Approximate values from a learned model for real and hypothetical materials.

* tetragonal Sc4CSe3 (space group No. 139), (100) slab: ML-r2SCAN surface energy 0.6 J/m2